ML-r2SCAN shifted to the HSE06 gap gives Cs₂HfO₃ (Cmcm) a refractive index at long wavelengths of 1.80.